Estimates from a network trained on simulations (not first-principles results)

formula	symmetry	functional	result
BaIrZn<sub>3</sub>	I4mm, no. 107	ML-r²SCAN	interband ε2 (0.75 eV) 28
Ru13Si5	P-3m1	ML-r²SCAN	longitudinal sound speed 6.8 km/s
Na<sub>3</sub>Ta<sub>5</sub>Pt<sub>3</sub>Au	P-3m1, no. 164	ML-r²SCAN	states at Fermi level with spin-orbit coupling 0.52 per eV per atom
TiO<sub>2</sub>(101) [P4<sub>2</sub>/mnm]/Ge(100) interface	-	ML-r2SCAN+rVV10	shortest distance across 1.9 Å
Ba<sub>6</sub>Au<sub>3</sub>P	P2<sub>1</sub>/c, no. 14	ML-r²SCAN	transverse sound speed 1.16 km/s
BaTmCuS<sub>3</sub>	Pnma, no. 62	ML-r2SCAN and r2SCAN+rVV10	reflectance below the gap 0.18
Ba<sub>2</sub>SrHfMo<sub>2</sub>O<sub>9</sub>	C2, no. 5	ML-r2SCAN+U and PBEsol+U	size of hydrostatic d 0.8 pC/N
Sr<sub>4</sub>NiSn<sub>3</sub>	Pmm2, no. 25	ML-r²SCAN	absorption of a small sphere in water (700 to 1350 nm) 6.8 μm²/μm³